formula; symmetry; method; Fermi velocity vF (rms) [×10⁵ m/s]
RhInSn; I4/mmm; ML-r2SCAN; 7.05
La30Te5As21Se4; P-4m2; ML-r2SCAN+rVV10; 5.16
Be6InBi2Pd9Pt9; P2/c; ML-r2SCAN; 5.10
La2MgPd4Zn3; P-4m2; ML-r2SCAN; 5.37
Al22FePd7; P1; ML-r2SCAN; 4.86
VIrAs; Pnma; ML-r2SCAN; 1.66
La4Zn3Si; R-3m; ML-r2SCAN; 2.69
V2AuSn4; Pbca; ML-r2SCAN; 2.90
TiRuGe; Pnma; ML-r2SCAN; 2.37
Sc5W5Ag2; C2/m; ML-r2SCAN; 2.60
Ba7LaPt3; Cm; ML-r2SCAN+rVV10; 2.73
NPtGa2Al; Imm2; ML-r2SCAN; 8.2
Cu3Au2Zn8; Cmmm; ML-r2SCAN; 9.9
Hf3Zr2Fe10; C2; ML-r2SCAN; 3.03
Cr2CoIr; I4/mmm; ML-r2SCAN; 3.02
La2MgGe2; P63/mcm; ML-r2SCAN; 3.38
In4Ga2Al; P2/m; ML-r2SCAN; 12.4
Mg3Al; Cmcm; ML-r2SCAN; 9.9
Ta6CrSi; P21212; ML-r2SCAN; 2.22
La6Zn3Sn6Ge4C3; R3m; ML-r2SCAN; 3.96
VNiSe3; Ama2; ML-r2SCAN+rVV10; 2.34
Ta2PdGe; P21/m; ML-r2SCAN; 4.09
Zr2GaC; R3m; ML-r2SCAN; 5.93
Ba2ZnInIr; P21/m; ML-r2SCAN+rVV10; 3.45